Estimates from a network trained on simulations (not simulated directly)

When AgH4Li4Pd6Sn9 in I4/m is calculated with ML-r2SCAN, the ε_2 at 3 eV excluding the intraband (Drude) term is 12.

When As2SSe2Ti5 in Pm is calculated with ML-r2SCAN+rVV10, the ε_2 at 3 eV excluding the intraband (Drude) term is 10.

When AgPd2Sc2Y2 in Pmmm is calculated with ML-r2SCAN, the ε_2 at 3 eV excluding the intraband (Drude) term is 7.4.

We ran ML-r2SCAN on ZrMn2PtN in P4/mmm and found that its ε_2 at 3 eV excluding the intraband (Drude) term is 13.

When ordered W0.5Mo1.5N3 in Cm is calculated with ML-r2SCAN, the ε_2 at 3 eV excluding the intraband (Drude) term is 15.

We ran ML-r2SCAN on Al10As3HfLa2Pm2 in P-4m2 and found that its ε_2 at 3 eV excluding the intraband (Drude) term is 18.

We ran ML-r2SCAN on HfPZr in Pnma and found that its ε_2 at 3 eV excluding the intraband (Drude) term is 13.

When CuLa2P3Rh4 in P-4m2 is calculated with ML-r2SCAN, the ε_2 at 3 eV excluding the intraband (Drude) term is 13.

We ran ML-r2SCAN on Ca4LaRh in C2/c and found that its ε_2 at 3 eV excluding the intraband (Drude) term is 5.4.

When La2Ni4PtSn3 in P-4m2 is calculated with ML-r2SCAN, the ε_2 at 3 eV excluding the intraband (Drude) term is 9.

We ran ML-r2SCAN on GeLa6Pt in I4/mmm and found that its ε_2 at 3 eV excluding the intraband (Drude) term is 10.

When Bi2NiV in Pmm2 is calculated with ML-r2SCAN, the ε_2 at 3 eV excluding the intraband (Drude) term is 17.